{"compound": "orthorhombic HfS3", "space_group": "Cmcm", "system": "nitrogen substitutional on sulfur (NS)", "method": "ML-hybrid DFT (HSE06)", "remark": "further charges may be stable", "transition level above valence band (0/-1) [eV]": 1.03}